1. C2/c YNbO4(22-1) on P42/mnm SnO2(100): ML-r²SCAN+rVV10 with HSE06 band edges valence band offset ΔE_v (positive if lower in SnO2) 0.25 eV
2. orthorhombic BaBr2(101)/monoclinic V2O5(001) heterostructure: ML-r²SCAN+rVV10 with HSE06 band edges valence band offset ΔE_v (positive if lower in V2O5) 1.98 eV
3. antifluorite Na2O(110)/trigonal Ge2Sb2Te5(0001) heterostructure: ML-r²SCAN+rVV10 with HSE06 band edges valence band offset ΔE_v (positive if lower in Ge2Sb2Te5) -1.02 eV
4. hexagonal LaSeF(0001)/tetragonal CuInS2(101) heterostructure: ML-r²SCAN+rVV10 with HSE06 band edges valence band offset ΔE_v (positive if lower in CuInS2) -0.15 eV
5. cubic GaSb(110)/hexagonal CdSe(10-10) heterostructure: ML-r²SCAN+rVV10 with HSE06 band edges valence band offset ΔE_v (positive if lower in CdSe) 1.37 eV
6. cubic LiBr(110)/orthorhombic GdScO3(001) heterostructure, coincidence cell 2: ML-r²SCAN+rVV10 with HSE06 band edges (remark: 4f levels left out) valence band offset ΔE_v (positive if lower in GdScO3) -0.57 eV
7. cubic InP(110)/rhombohedral GeTe(11-20) heterostructure: ML-r²SCAN+rVV10 with HSE06 band edges valence band offset ΔE_v (positive if lower in GeTe) -0.96 eV
8. cubic K2Se(111)/monoclinic Ta2O5(111) heterostructure: ML-r²SCAN+rVV10 with HSE06 band edges valence band offset ΔE_v (positive if lower in Ta2O5) 2.58 eV
9. quartz-type AlAsO4(10-12)/tetragonal BaZrN2(001) heterostructure: ML-r²SCAN+rVV10 with HSE06 band edges valence band offset ΔE_v (positive if lower in BaZrN2) -3.99 eV
10. tetragonal AlInP2(100) [zincblende (110)]/M-fergusonite PrNbO4(22-1) heterostructure: ML-r²SCAN+rVV10 with HSE06 band edges (remark: 4f levels left out) valence band offset ΔE_v (positive if lower in PrNbO4) 2.95 eV
11. tetragonal Sr3SiO5(110)/monoclinic SrSiO3(11-1) heterostructure: ML-r²SCAN+rVV10 with HSE06 band edges valence band offset ΔE_v (positive if lower in SrSiO3) 2.47 eV
12. cubic BaZrO3(100)/rhombohedral InF3(01-12) heterostructure: ML-r²SCAN+rVV10 with HSE06 band edges valence band offset ΔE_v (positive if lower in InF3) 3.77 eV
13. rhombohedral Ca2AsI(10-11)/tetragonal CuInS2(110) heterostructure: ML-r²SCAN+rVV10 with HSE06 band edges valence band offset ΔE_v (positive if lower in CuInS2) 0.41 eV
14. tetragonal AlInP2(100) [zincblende (110)]/α-BaCu2Se2(101) heterostructure: ML-r²SCAN+rVV10 with HSE06 band edges valence band offset ΔE_v (positive if lower in BaCu2Se2) -0.38 eV
15. cubic Ge(110)/monoclinic Ba2ZnO3(010) heterostructure, coincidence cell 3: ML-r²SCAN+rVV10 with HSE06 band edges valence band offset ΔE_v (positive if lower in Ba2ZnO3) 1.27 eV
16. Cm AlGa3N4(010) [wurtzite (11-20)] on I41/amd TiO2(101), fit 3: ML-r²SCAN+rVV10 with HSE06 band edges valence band offset ΔE_v (positive if lower in TiO2) 1.88 eV